compound & space group & system & theory & remark & result \\
\hline
Sc3In contact on AlP(001) & - & - & ML-r2SCAN with HSE06 band edges & this method failed a lab check & Schottky barrier height for electrons 0.27 eV \\
amorphous B57La43 oxynitride with 27% N & - & - & an ML model of a learned potential & - & mass density ρm 4.72 g/cm³ \\
V2Cs5S4Cl9 & Immm, #71 & vanadium vacancy (Vac(V)) & ML-r2SCAN+rVV10 with HSE06 band edges & further charges may be stable & (0/−1) charge transition level above the VBM 1.04 eV \\
amorphous C67P33 at 2.266 g/cm³ & - & - & ML-r2SCAN+rVV10 & a learned potential made the glass & modulus of elasticity 177 GPa \\